# Values estimated by a neural network for known or invented materials (not simulated directly)

O impurity in HCP Co at T = 700 K | ML-r²SCAN | free energy of segregation to grain boundaries -0.87 eV
YAl0.25Lu0.75O3/K0.5Na0.5Ta0.25Nb0.75O3 on Sr0.5Pb0.5TiO3(001) | an ML model of a dielectric-dependent hybrid with spin–orbit coupling (remark: this method failed a lab check) | hole barrier from the first layer into the second 0.40 eV
Zr$_2$(SO$_4$)$_3$ (P-1) | ML-HSE | electronic permittivity 2.77
Mg$_2$PdO$_4$ (Imma) | ML-r²SCAN | mean electron effective mass 0.89 m_e
LaTh$_3$Sb$_4$S$_{20}$ (P1) | ML-r2SCAN+rVV10 | formation energy -1.07 eV/atom
Hg in Ta at 400 K | ML-r²SCAN | free energy of segregation to grain boundaries -0.53 eV
Sc$_4$SeS$_2$ (R-3m) | ML-r²SCAN | plasma frequency 2.34 eV
amorphous Cu57Hf43 oxynitride with 49% N | ML-r2SCAN+rVV10 (remark: a learned potential made the glass) | density 8.14 g/cm³